Within ML-r2SCAN+rVV10, K2SrThSe4 (P2/m) is found to have a me* (DOS) of 0.97 mₑ.
Li2MoCl6 (C2/m) was studied in ML-r2SCAN+U, where its me* (DOS) equals 3.6 mₑ.
Within ML-r2SCAN+rVV10, N10H5AtO3 (P-1) is found to have a me* (DOS) of 7.1 mₑ.
SbVBr5 (P21/m) was studied in ML-r2SCAN+rVV10, where its me* (DOS) equals 1.75 mₑ.
Within ML-r2SCAN+rVV10, NbReO6 (P21/m) is found to have a me* (DOS) of 1.46 mₑ.
Ca3MgI2Cl6 (C2/m) was studied in ML-r2SCAN+rVV10, where its me* (DOS) equals 1.01 mₑ.
Ba2HCl2F (P-4m2) was studied in ML-r2SCAN+rVV10, where its me* (DOS) equals 0.74 mₑ.
Within ML-DFT (r2SCAN), Ca6Be2S3O27 (C2/m) is found to have a me* (DOS) of 3.4 mₑ.
Pb2ZrMoO6 (C2) was studied in ML-r2SCAN+U, where its me* (DOS) equals 1.82 mₑ.
Ba2AgCr2F14 (C2) was studied in ML-r2SCAN+U, where its me* (DOS) equals 11.6 mₑ.
Within ML-DFT (r2SCAN), Zn3(PO4)2 (R3) is found to have a me* (DOS) of 0.46 mₑ.
NaGdOSe (P21) was studied in ML-DFT (r2SCAN), where its me* (DOS) equals 3.1 mₑ.
GdYScTaO7 (P-1) was studied in ML-DFT (r2SCAN), where its me* (DOS) equals 5.2 mₑ.
Sr(FSeO3)2 (P-1) was studied in ML-r2SCAN+rVV10, where its me* (DOS) equals 0.68 mₑ.
Zr3Sc2PaTeN7 (F-43m) was studied in ML-DFT (r2SCAN), where its me* (DOS) equals 1.05 mₑ.
Hg2V3O9 (Cc) was studied in ML-r2SCAN+U, where its me* (DOS) equals 5.5 mₑ.
Na2Sr3Ag4C6O18 (P-3) was studied in ML-r2SCAN+rVV10, where its me* (DOS) equals 0.78 mₑ.
BiMgO3 (R3) was studied in ML-DFT (r2SCAN), where its me* (DOS) equals 1.77 mₑ.
C13H15BrF4N2 (Cc) was studied in ML-r2SCAN+rVV10, where its me* (DOS) equals 8.1 mₑ.
Within ML-r2SCAN+rVV10, BaZnSiS4 (Ama2) is found to have a me* (DOS) of 0.68 mₑ.
Within ML-r2SCAN+rVV10, Y2Ga2Pb2BrCl9 (R-3) is found to have a me* (DOS) of 2.54 mₑ.
Ag2Pt(NH3)2(CN)6 (P61) was studied in ML-r2SCAN+rVV10, where its me* (DOS) equals 5.5 mₑ.
Cs2UCl5F (Cm) was studied in ML-r2SCAN+U, where its me* (DOS) equals 14.1 mₑ.
Sr3Sn2P4 (P21/c) was studied in ML-r2SCAN+rVV10, where its me* (DOS) equals 1.05 mₑ.
NaBaCoH6 (F-43m) was studied in ML-DFT (r2SCAN), where its me* (DOS) equals 1.94 mₑ.
Y2RbIrO4 (C2) was studied in ML-DFT (r2SCAN), where its me* (DOS) equals 3.5 mₑ.
Within ML-DFT (r2SCAN), Ag2TiS3 (R3m) is found to have a me* (DOS) of 4.8 mₑ.
Tl3CeF6 (Fm-3m) was studied in ML-r2SCAN+U, where its me* (DOS) equals 0.64 mₑ.
Within ML-r2SCAN+rVV10, C14H14BiN4O6 (P-1) is found to have a me* (DOS) of 8.1 mₑ.
Within ML-r2SCAN+rVV10, ordered Fr2AuSb0.5P0.5 (Amm2) is found to have a me* (DOS) of 0.47 mₑ.
HgTeBr (C2/m) was studied in ML-r2SCAN+rVV10, where its me* (DOS) equals 0.68 mₑ.
Within ML-DFT (r2SCAN), KLa5S8 (I-4) is found to have a me* (DOS) of 1.00 mₑ.